# Surrogate-model predictions for real and hypothetical materials

| Formula | Space group | System | Method | Remark | Result |
|---|---|---|---|---|---|
| ZrN (100) (Fm-3m)/SrTa4O11 (11-20) (P6_322) interface | - | - | ML-r2SCAN+rVV10 with HSE06 band edges | this method failed a lab check | electron barrier 0.64 eV |
| ZnAl2Se4 | P3m1 | P on Se's site | ML-HSE | further charges may be stable | transition level above valence band (0/-1) 0.32 eV |
| Rh host with S solute at T = 750 K | - | - | ML-r²SCAN | - | free energy of segregation to grain boundaries -1.54 eV |
| amorphous Si-Te-Ge-Sb (26 at.% Te, 22 at.% Ge and 9 at.% Sb, balance Si) | - | - | ML-r²SCAN | a learned potential made the glass | static dielectric constant 19.0 |
| hexagonal HfTa3P8 | P6/mmm | - | ML-r2SCAN, quasi-harmonic to first order | - | mean linear thermal expansion at 300 K by r2SCAN 7.2 10⁻⁶/K |
| orthorhombic ErPt(001) | Pnma | - | ML-r²SCAN | - | surface energy 1.35 J/m2 |
| orthorhombic NiPt2Si6 | Immm | - | ML-GGA-PBEsol | - | phonon-limited resistivity at 300 K 17.3 μΩ cm |
| trigonal ZrTa2C3 | P-3m1 | - | ML-GGA-PBEsol | - | estimated band gap 0.00 eV |